Machine-learning estimates, not calculations

ML-r²SCAN+rVV10 gives P42/mnm MoO2(100) on Fd-3m Ge(100) (remark: this method failed a lab check: work of separation) a work of separation of 1.17 J/m².
ML-r²SCAN+rVV10 gives an InN (11-20)/BaGeO₃ (001) stack a work of separation of 0.79 J/m².
ML-r²SCAN+rVV10 predicts that Pm-3m ZrRu(110) on C2/m Sc2Si2O7(010) (remark: this method failed a lab check: work of separation) has a work of separation of 1.88 J/m².
ML-r²SCAN+rVV10 predicts that Fm-3m LaH2(111) on Im-3m Mo(111) has a work of separation of 2.35 J/m².
ML-r²SCAN+rVV10 gives a Ta₅N₆ (0001)/rhombohedral Ga₂O₃ (10-11) stack (remark: this method failed a lab check: work of separation) a work of separation of 3.41 J/m².
ML-r²SCAN+rVV10 gives a TiAlN₂ (110) [rock salt (100)]/Ta₂B (001) stack a work of separation of 3.46 J/m².
ML-r²SCAN+rVV10 predicts that the fluorite-structured PbF₂ (110)–Ce (111) interface (remark: this method failed a lab check: a work of adhesion's change between two substrates) has a work of separation of 2.17 J/m².
ML-r²SCAN+rVV10 gives the Sr-terminated orthorhombic perovskite-structured SrHfO₃ (101)–Mg (0001) interface (remark: this method failed a lab check: a work of adhesion's change between two substrates) a work of separation of 0.75 J/m².